Estimated by a model fitted to DFT

The Mn-Ba pair (Mn_Zr–Ba_Zr) in m-zirconia was studied in surrogate hybrid DFT (HSE06), where its binding energy ((Ba_Zr–Mn_Zr)^{-3} from Ba_Zr^{-2} + Mn_Zr^{-1}, energy cost of separating the pair) equals 0.2 eV.